A fitted model's guesses for materials that may not exist (not calculations):

Compound  Symmetry  Method  Remark  Estimated VBM–CBM gap [eV]
Ag₃(SO₄)Cl  P-43m  ML-HSE06 hybrid DFT  -  2.87
Al2GaHg3Bi3  P4/mmm  ML-HSE06 hybrid DFT  -  0.00
Sm₁₆Cr₃₁HgSi₃₂  I-42m  ML-HSE06 hybrid DFT  4f levels left out  0.00
Sc2V4O9  P-3c1  ML-HSE06 hybrid DFT  -  2.27
NaU2MnTl3Cl18  Cc  ML-HSE06 hybrid DFT  -  2.66
Sr₂Ni₃Sb₂O₂  I4/mmm  ML-HSE06 hybrid DFT  -  0.00
Rb₁₉CeCdHg₄Te₂₁  Pna2₁  ML-DD-r²SCANH with r²SCAN's spin-orbit coupling  -  1.95
Al₂SiO₅  Cmc2₁  ML-G0W0 with spin-orbit coupling  -  8.54
Tl₂Sr₂SnO₆  P-3  ML-HSE06 hybrid DFT  -  2.15
Ba₂NiAs₂O₁₁  P2₁/c  ML-HSE06 hybrid DFT  -  2.62
Sc₂Zr₂O₇  C2/m  ML-HSEsol  -  6.04
Ag₂HgGeS₄  Pna2₁  ML-GW (G0W0@r²SCAN)  -  1.51
GeSi₄O₂S₄  I-4m2  ML-HSE06 hybrid DFT  -  2.87
Gd2MgHfO6  Ibca  ML-HSE06 hybrid DFT  -  5.44
Ni2V2O7  P-1  ML-GW (G0W0@r²SCAN)  -  2.65
ordered Na₀.₅Li₁.₅S  P-3m1  ML-DD-RSH-CAM with spin-orbit coupling  -  5.53
CsLaSe₂  R-3m  ML-HSE06 hybrid DFT  -  2.91
Rb₂Mo₈PbO₁₉  R-3  ML-HSE06 hybrid DFT  -  2.14
La₁₂ScBi₅Ru₄  P4/mmm  ML-HSE06 hybrid DFT  -  0.00
Zn₂PaSe₃  Immm  ML-HSE06 hybrid DFT  -  0.06
Zn₄P₆ON₁₂  I-43m  ML-HSE06 hybrid DFT  -  4.61
SnMoO₅  I-4m2  ML-HSE06 hybrid DFT  -  3.53
strontium scandate (SrSc₂O₄)  Pnma  ML-HSE06 hybrid DFT  -  5.19
AuSbF₂  Cmcm  ML-HSE06 hybrid DFT  -  0.00